Learned estimates of DFT results (not simulated directly):

amorphous Sb36Pb4Te60 / ML-r2SCAN+rVV10 (remark: a learned potential made the glass) / formation energy 0.0 eV per atom
a-W$_{0.08}$Ga$_{0.05}$Te$_{0.87}$ / ML-r2SCAN+rVV10 (remark: a learned potential made the glass) / formation energy 0.0 eV per atom
a-Al$_{0.52}$Sc$_{0.48}$O$_{1.5}$ / ML-r2SCAN+rVV10 (remark: a learned potential made the glass) / formation energy -3.5 eV per atom
Ni$_{0.63}$Al$_{0.33}$Ta$_{0.04}$ metallic glass / ML-DFT-r2SCAN (remark: a learned potential made the glass) / formation energy -0.4 eV per atom
amorphous Ba53Zr42Si5 oxynitride with 49% N / ML-r2SCAN+rVV10 (remark: a learned potential made the glass) / formation energy -2.3 eV per atom
amorphous Al-La-Hf-O (cation ratio Al:La:Hf = 48:38:14) / ML-r2SCAN+rVV10 (remark: a learned potential made the glass) / formation energy -3.5 eV per atom
amorphous Ga46Mo27Ti16Ge11 oxide / ML-r2SCAN+rVV10 (remark: a learned potential made the glass) / formation energy -2.3 eV per atom
Ni$_{0.52}$Ga$_{0.14}$Co$_{0.13}$P$_{0.21}$ metallic glass / ML-DFT-r2SCAN (remark: a learned potential made the glass) / formation energy -0.3 eV per atom
Ni$_{0.63}$Y$_{0.16}$Ta$_{0.03}$P$_{0.18}$ metallic glass / ML-DFT-r2SCAN (remark: a learned potential made the glass) / formation energy -0.6 eV per atom
amorphous Mg37Si29Ta17P17 oxide / ML-r2SCAN+rVV10 (remark: a learned potential made the glass) / formation energy -2.9 eV per atom
amorphous Zr96Pt4 oxide / ML-r2SCAN+rVV10 (remark: a learned potential made the glass) / formation energy -3.6 eV per atom
a-Sn$_{0.55}$Ga$_{0.32}$Ca$_{0.07}$Hf$_{0.06}$O$_{1.77}$ / ML-r2SCAN+rVV10 (remark: a learned potential made the glass) / formation energy -2.0 eV per atom
a-Si$_{0.49}$Na$_{0.2}$Zr$_{0.17}$Al$_{0.14}$O$_{1.63}$ / ML-r2SCAN+rVV10 (remark: a learned potential made the glass) / formation energy -3.0 eV per atom
Co$_{0.67}$Ti$_{0.06}$P$_{0.27}$ metallic glass / ML-DFT-r2SCAN (remark: a learned potential made the glass) / formation energy -0.3 eV per atom
a-Si$_{0.45}$Ta$_{0.36}$Hf$_{0.19}$O$_{2.18}$ / ML-r2SCAN+rVV10 (remark: a learned potential made the glass) / formation energy -3.1 eV per atom
a-Ti$_{0.77}$Ga$_{0.15}$Hf$_{0.08}$O$_{1.93}$ / ML-r2SCAN+rVV10 (remark: a learned potential made the glass) / formation energy -3.2 eV per atom
a-In$_{0.49}$Zn$_{0.42}$W$_{0.09}$O$_{1.43}$ / ML-r2SCAN+rVV10 (remark: a learned potential made the glass) / formation energy -1.8 eV per atom
amorphous boron sodium oxynitride (Na/(B+Na) = 0.14, N/(N+O) = 0.5) / ML-r2SCAN+rVV10 (remark: a learned potential made the glass) / formation energy -1.7 eV per atom
a-Ge$_{0.24}$As$_{0.37}$Te$_{0.39}$ / ML-r2SCAN+rVV10 (remark: a learned potential made the glass) / formation energy 0.1 eV per atom
a-Ge$_{0.87}$Ta$_{0.09}$Si$_{0.04}$O$_{2.04}$ / ML-r2SCAN+rVV10 (remark: a learned potential made the glass) / formation energy -1.9 eV per atom
amorphous B6Se94 / ML-r2SCAN+rVV10 (remark: a learned potential made the glass) / formation energy 0.0 eV per atom
Co$_{0.79}$Si$_{0.05}$P$_{0.16}$ metallic glass / ML-DFT-r2SCAN (remark: a learned potential made the glass) / formation energy -0.1 eV per atom
a-In$_{0.31}$Ge$_{0.26}$Te$_{0.43}$ / ML-r2SCAN+rVV10 (remark: a learned potential made the glass) / formation energy -0.1 eV per atom
a-Si$_{0.36}$As$_{0.19}$Se$_{0.45}$ / ML-r2SCAN+rVV10 (remark: a learned potential made the glass) / formation energy -0.2 eV per atom